Estimates for ideal, clean interfaces

LuMg (100) [Pm-3m]/Ir₃Si (001) [I4/mcm] stack / ML-estimated r2SCAN+rVV10 / interfacial work of separation 5.12 J/m^2
YIr₂ (110) [Fd-3m]/Sb₂Te (0001) [P-3m1] stack / ML-estimated r2SCAN+rVV10 / interfacial work of separation 2.01 J/m^2